Formula	Functional	Remark	Result
a-ZrO₂–crystalline Ti₃Mo interface, with 4.5 interfacial O atoms per nm²	ML-DFT (r2SCAN)	a learned potential made the glass	unrelaxed work of separation 3.94 J/m²
ScCu/ZnO(000-1) interface	ML-DFT (r2SCAN)	-	interface energy -5.26 J/m²